* amorphous 89WO3·11TiO2: ML-DFT-r2SCAN (remark: a learned potential made the glass) εs 13
* Sc7TaCo7Pd2Se25 [P-31c, #163], (10-12) face: ML-r2SCAN+rVV10 work function Φ 5.3 eV
* WMnFe3Ge [P-6m2, #187]: ML-r2SCAN+rVV10 G 90 GPa
* HfZrO4 [Cmmm, #65], substitutional sulfur impurity at the oxygen site (S_O), in the growth that favours it most: ML-r2SCAN with HSE06 band edges (remark: further charges may be stable) defect formation energy at mid-gap 1.8 eV
* amorphous Ti69Hf19Al12 oxide: ML-r2SCAN+rVV10 (remark: a learned potential made the glass) density ρ 5.1 g cm⁻³
* MnVFeSn [Fm-3m, #225], neutral tin vacancy (Vac_Sn), Sn-rich: ML-DFT-r2SCAN defect formation enthalpy ΔHf 1.4 eV
* Hf6Al5 [P63/mmc], (10-11) surface: ML-RPBE RPBE ΔE_ads(*H) -1.0 eV
* In(101) on MoO3(100) (molybdite structure): ML-r2SCAN+rVV10 with HSE06 band edges Schottky barrier to the conduction band 0.4 eV
* Mg2Ge(110)/AlAs(110): ML-r2SCAN+rVV10 with HSE06 band edges valence band discontinuity ΔEv (positive if higher in the film) 1.0 eV
* Na(110)/BaWO4(001) interface: ML-r2SCAN+rVV10 (remark: this method failed a lab check) interfacial work of separation 0.4 J/m2
* CaYB3O7 [Cmm2, #35]: ML-DFT-r2SCAN high-frequency relative permittivity 3.3
* Ca impurity in Ni at T = 600 K: ML-DFT-r2SCAN Gibbs energy of GB segregation -1.6 eV
* Dy2LuZr4S10 [Cmcm, #63]: ML-DFT-HSE06 (remark: 4f levels left out) predicted band gap 0.0 eV
* ZrZn2 on Ge(001): ML-r2SCAN with HSE06 band edges (remark: this method failed a lab check) Schottky barrier to the conduction band 0.4 eV
* SrCO3(101)/rhombohedral Al2O3(01-12): ML-r2SCAN+rVV10 with HSE06 band edges valence band discontinuity ΔEv (positive if higher in the film) -0.3 eV
* BeSiO3 [Ibam, #72]: ML-r2SCAN, quasi-harmonic to first order direction-averaged linear expansion coefficient αL(300 K) computed with the r2SCAN functional 3 ppm/K
* Zn12Sn5Si7N24 [P1, #1], substitutional aluminum impurity at the silicon site (Al_Si): an ML model of the study of a defect (r2SCAN+rVV10, against HSE06's band edges, with one trapped carrier's self-interaction removed) (remark: further charges may be stable) defect formation enthalpy at mid-gap EF under the growth conditions most favourable to the defect 0.5 eV
* Na5AuO2Se [P4/mmm, #123]: ML-DFT-r2SCAN electron band mass 0.8 m0
* Ca2MgGaN [P-4m2, #115], neutral nitrogen vacancy (V_N), N-rich: ML-DFT-r2SCAN defect formation enthalpy ΔHf 2.5 eV
* amorphous Si82Al18 oxynitride with 19% N: ML-DFT-HSE06 (remark: a learned potential made the glass) predicted Eg including tail states 5.1 eV
* TiRh3/Ge(001) contact: ML-r2SCAN with HSE06 band edges (remark: this method failed a lab check) Schottky barrier to the conduction band 0.6 eV
* Hg0.5Zn0.5S0.0625Se0.9375/InAlP (In content 75%) heterojunction (substrate: InP(110)): ML-HSE06+SOC (remark: this method failed a lab check) valence band discontinuity ΔEv (positive if higher in the first layer) 0.0 eV
* SrZr0.25Sn0.75O3/NaSbO3 heterojunction (substrate: LaAlO3(001)): an ML model of a dielectric-dependent hybrid+SOC (remark: this method failed a lab check) conduction band discontinuity ΔEc (positive if higher in the second layer) -2.3 eV
* Y3AlTe6 [Cmc2_1, #36]: ML-r2SCAN+rVV10 K0 45 GPa